Provenance: each value below was estimated by a machine-learned model emulating the named method, and none was calculated or measured. Some random noise has been added.

For a system consisting of substitutional Mg at the buried interface of Ti5Si3-covered Ge(110) (remark: an idealized interface), the ML-r2SCAN interface segregation energy (lowest-energy interface site minus semiconductor bulk site) is -2.61 eV.
Checked the ML-HSE06 association energy (energy released on pairing, with all species neutral) for Li on the Ge sublattice and an interstitial Li atom on neighbouring sites in Ge (Fd-3m) and got 1.14 eV.
Evaluating the relaxed separation energy per unit area for Pt(001) on antifluorite-type Li2O(110) with an amount of Cl equivalent to 1/4 ML trapped beneath the film (remark: not checked against measurements) with ML-r2SCAN gives 0.22 J/m2.
What does ML-r2SCAN give for the relaxed work of separation of the Rh(001)/HfO2(101) (tetragonal zirconia structure) boundary decorated with B impurities at 8.9e14 cm⁻² (remark: not checked against measurements)? 1.46 J/m².
The ML-r2SCAN segregation energy (best interface site versus semiconductor bulk, negative values favour pile-up) for a single Cu interstitial at the boundary between SiGe(001) and a film of Zr2Si (relaxed from COD 2310931) (remark: an idealized interface) is about -1.69 eV.
In the ML-r2SCAN description of a film of Nb(110) on GaN(10-10) (wurtzite structure) with 0.83 ML of O at the interface (remark: not checked against measurements), the work of adhesion (energy per area to part the interface into relaxed surfaces, leaving the impurity where the energy is lower) is about 0.9 J/m2.
What does ML-r2SCAN give for the energy of segregation (dopant at the optimal interface site minus dopant in the semiconductor) of the HfSi (FeB type)/SiGe(001) heterointerface hosting substitutional Sn on the Si site (remark: an idealized interface)? 0.0 eV.
Entry for Au(111) on CuAl2-type Ta2Si(112) with a sheet density of 1.0e15 S atoms per cm² trapped beneath the film (remark: this method has passed no lab check, and failed one on pairs that react): ML-r2SCAN+rVV10 relaxed separation work (lower of the values for leaving the impurity on the film or on the substrate) = about 0.6 J/m².
When the Mo(110)/B-ended TiB2(0001) (aluminium diboride structure) boundary decorated with S at 11.1 atoms per nm² (remark: not checked against measurements) is treated with ML-r2SCAN, the work of separation is 0.16 J/m2.
Going by ML-HSE06, the binding energy of the added interstitial for a monovacancy with three Te substituted in its first shell in silicon with an interstitial C atom attached (remark: all defects neutral) should be 1.0 eV.
